Estimated by a model fitted to DFT

| crystal | theory | interface separation energy [J/m2] |
|---|---|---|
| TiSi<sub>2</sub>(001) [Fddd]/LaH<sub>2</sub>(111) [Fm-3m] | ML-predicted r2SCAN+rVV10 | 1.93 |